Wherever a method is named below, the value is a machine-learned estimate of what it would give, not a calculation or measurement. Some random noise has been added.

In ML-estimated r2SCAN, the relaxed work of separation (impurity left on the energetically preferred surface) associated with Cu(111) on MgF2(100) (rutile structure) with H at 10.7 atoms per nm² where the two meet (remark: not checked against measurements) is 0.1 J/m².
For a system consisting of an interface holding B at 2/3 monolayer coverage between Na(110) and tetragonal zirconia-type ZrO2(101) (remark: this method failed a lab check: a work of adhesion's change between two substrates), the ML-estimated r2SCAN+rVV10 work of separation (relaxed separated slabs minus the joined interface, per unit area, with the impurity on its preferred side) is about 0.99 J/m².
According to ML-estimated HSE06, the pair binding energy for zircon, ZrSiO4 with one Au atom in an interstitial position sitting right next to the N_i defect (remark: all defects neutral) equals 1.4 eV.
When the 1NN complex of C occupying one Si site with substitutional Ca on the Si site in SiGe (F-43m) is treated with ML-estimated HSE06, the binding energy (energy released when two neutral defects form a neutral pair) is about 0.3 eV.
[ML-estimated HSE06] The neutral complex binding energy for interstitial Ru adjacent to Na on a host lattice site in germanium is 2.55 eV.
